K3Bi (P63/mmc)
functional: ML-GW (G₀W₀@HSE06)
estimated band-gap energy: 0.72 eV

α-cristobalite-structured SiO2(101)/Os(0001) interface
functional: ML-r²SCAN+rVV10 with HSE06 band edges
φ_Bn: 4.04 eV

BF3 (P4/nmm)
functional: ML-r2SCAN
optical permittivity ε_opt: 1.86

GeSe (P63mc)
functional: ML-optB86b-vdW
E_f: -0.16 eV per atom